Estimated by a model fitted to DFT

S at a Si site beside B replacing a Si atom in c-Si was studied in ML-estimated HSE06, where its binding energy for E_F pinned at mid-gap equals 0.77 eV.

The F_O-Cr_i complex in monoclinic HfO2 was studied in ML-predicted HSE06, where its energy released by the reaction F_O(+1) + Cr_i(-2) → F_O–Cr_i(-1) equals 0.98 eV.

Mn migration by the interstitial mechanism in MgO [Fm-3m] (rock-salt, charge +3) was studied in surrogate r2SCAN, where its diffusion barrier equals 0.87 eV.

A nearest-neighbor pair of a Co_i interstitial and a Si_Ga substitution in wurtzite GaN was studied in surrogate HSE06, where its reaction energy gain for Si_Ga(+1) + Co_i(+2) → Si_Ga–Co_i(+3) equals -1.09 eV.

The nearest-neighbour configuration of Li at a site normally held by Al and P on the O sublattice in α-Al2O3 was studied in ML-estimated HSE06 (remark: shallow levels aren't counted), where its +5/+4 transition level relative to the CBM (downward) equals 7.3 eV.

Within ML-predicted HSE06, a complex of a Be interstitial and a Li_i interstitial in 3C-SiC [F-43m] (remark: shallow levels aren't counted) is found to have a thermodynamic +3/+1 level above the valence band of 1.47 eV.

Within estimated HSE06, As on Ti's site next to Mg on Ti's site in anatase TiO2 (remark: shallow levels aren't counted) is found to have a +2/+1 charge-state transition energy above the VBM of 0.71 eV.

Within ML-estimated HSE06, a single P atom replacing Si next to a single Fe interstitial in zinc-blende SiGe [F-43m] (an ordered alloy) is found to have a binding energy (attraction positive) for P_Si(+1) + Fe_i(0) + e⁻ → P_Si–Fe_i(0) of 0.04 eV.